Estimates, from a fitted model

# ML-estimated isotropic shear modulus [gigapascals]; ML-estimated formation enthalpy [eV/atom]
Ag1 C1 In1 Ta1 (No. 194) 62 -0.18
Li4Br2O 25 -1.90
silicon mononitride 78 -1.19
Mo3 Ni2 110 -0.07
Al1 Nb1 Pt1 S6 31 -0.90
Mg1 O6 Si2 Zn1 77 -2.94
As<sub>0.6</sub>CeN<sub>0.4</sub> 45 -1.64
cryolite-type sodium hexafluorogallate 26 -3.07
C5 La1 90 -0.15
Li<sub>0.98</sub>Ag<sub>0.02</sub>Br 15 -1.79
Al1 S3 Zr4 65 -1.47
Sr0.1Ba0.9Sc2Cl8 13 -2.53
Ti3Si0.55Sn0.45C2 130 -0.88
Fe1 Ni1 V1 77 -0.16
C2 Lu1 Ti2 110 -0.84
Zr<sub>0.9</sub>Hf<sub>0.1</sub>Si<sub>0.935</sub> 100 -1.00
Al4 Co1 Y1 73 -0.52
Co4 La1 Si1 54 -0.35
Mn4Al11Pb3 49 -0.14
Mo2AlC 110 -0.23
Ba1 H4 O6 Se1 13 -1.48
Ta<sub>0.954</sub>Nb<sub>3.816</sub>Te<sub>4</sub> 37 -0.47
Co2 H4 O10 Pb1 V2 (No. 11) 31 -1.61
I4/mmm Ni4P2O 64 -0.69